Estimated by a model fitted to DFT

compound & method & remark & interfacial work of separation [J/m2] \\
\hline
Y2SiO5(001) covered by Al(111) & ML-r²SCAN+rVV10 & this method failed a lab check: a work of adhesion's change between two substrates & 0.98 \\